ML estimates for real and hypothetical materials (not calculations)

nickel ditelluride(100) surface [Pa-3]
functional: an ML model of the study of adsorption in HSE06+D4 (starting from r2SCAN's structures)
E_ads(Cl) from HSE06+D4: -0.01 eV

Zr6Tl6S5O5(10-11) surface [R-3m]
functional: ML-RPBE
E_ads(H) from RPBE: -0.24 eV

O2Na5Al(114) surface [I4/mmm]
functional: ML-DFT-r2SCAN
E_ads(H) from r2SCAN: -0.56 eV

RaMgSi(102) surface [P4/nmm]
functional: ML-RPBE
E_ads(O) from RPBE: -1.50 eV

NdNi7O12(411) surface [Im-3]
functional: an ML model of the study of adsorption in HSE06+D4 (starting from r2SCAN+rVV10's structures)
E_ads(O) from HSE06+D4: 2.43 eV

CeAuSn(210) surface [Pnma]
functional: ML-RPBE
adsorption energy of CO calculated with the RPBE functional: -0.70 eV

Y6MgZn2Ga27(100) surface [I-43m]
functional: an ML model of the study of adsorption in HSE06 (starting from r2SCAN's structures)
HSE06 adsorption energy of OH: -1.03 eV

Be4ZnTe5(11-20) surface [R3m]
functional: ML-RPBE
E_ads(H) from RPBE: 1.22 eV